Estimated by a model fitted to DFT

Compound & Symmetry & Case & Method & Result \\
\hline
rutile SnO2 & - & complex of substitutional Be on the Sn site and O at an interstitial site at nearest-neighbour separation & ML-estimated HSE06 & association energy for Be_Sn(-2) + O_i(0) → Be_Sn–O_i(-2) 0.8 eV \\
C & Fd-3m & complex of aluminum at a carbon site and chlorine at a carbon site & ML-HSE06 & binding energy (attraction positive) for Al_C(-1) + Cl_C(+2) → Al_C–Cl_C(+1) 3.34 eV \\
alpha-Al2O3 & R-3c & Be_Al-N_O complex & ML-estimated HSE06 & binding energy (positive if they attract) (Be_Al(-1) + N_O(0) → Be_Al–N_O(-1)) 0.22 eV \\
β-Ga2O3 & - & W_Ga-Li_i pair & ML-predicted HSE06 & binding energy (positive if they attract) (W_Ga(+1) + Li_i(+1) → W_Ga–Li_i(+2)) -0.35 eV \\